Crystal & Functional & Schottky barrier Φ$_{n}$ [eV] \\
\hline
Co (0001)/MgTiO$_{3}$ (0001) & ML-r²SCAN+rVV10 with HSE06 band edges & 2.14 \\